# ML estimates for possibly hypothetical materials

Calculations on the interface between Pb(111) and antifluorite-structured Na₂O(110) with ML-r2SCAN+rVV10 with HSE06 band edges yield a φ_Bn of 0.75 eV.
Calculations on the interface between Re(0001) and B-type pentoxide-structured Ta₂O₅(100) with ML-r2SCAN+rVV10 with HSE06 band edges yield a φ_Bn of 1.13 eV.
Calculations on the interface between Ni(001) and thortveitite-structured Y₂Si₂O₇(110) with ML-r2SCAN+rVV10 with HSE06 band edges yield a φ_Bn of 2.46 eV.
With ML-r2SCAN+rVV10 with HSE06 band edges, we obtain for the interface between AgMg(110) and pseudobrookite-structured Ta₃N₅(110) a φ_Bn of 0.24 eV.
Calculations on the interface between Rh(001) and Sn-terminated orthorhombic perovskite-structured CaSnO₃(010) with ML-r2SCAN+rVV10 with HSE06 band edges yield a φ_Bn of 1.72 eV.
Calculations on the interface between TiN(001) and rutile-structured SnO₂(101) with ML-r2SCAN+rVV10 with HSE06 band edges yield a φ_Bn of -0.41 eV.
With ML-r2SCAN+rVV10 with HSE06 band edges, we obtain for the interface between Cr(110) and thortveitite-structured Y₂Si₂O₇(111) a φ_Bn of 1.94 eV.
With ML-r2SCAN+rVV10 with HSE06 band edges, we obtain for the interface between CuPd(110) and SiO₂(0001) (quartz type) a φ_Bn of 2.61 eV.
With ML-r2SCAN+rVV10 with HSE06 band edges, we obtain for RuAl(110) on Al2O3(100) (β-gallia structure) a φ_Bn of 2.72 eV.
With ML-r2SCAN+rVV10 with HSE06 band edges, we obtain for the interface between Pb(111) and SiO₂(110) (rutile type) a φ_Bn of 2.66 eV.
With ML-r2SCAN+rVV10 with HSE06 band edges, we obtain for the interface between Cr(110) and litharge-structured SnO(001) a φ_Bn of -0.18 eV.
With ML-r2SCAN+rVV10 with HSE06 band edges, we obtain for Tl(0001) on Mg-ended KMgF3(001) (cubic perovskite structure) a φ_Bn of 4.08 eV.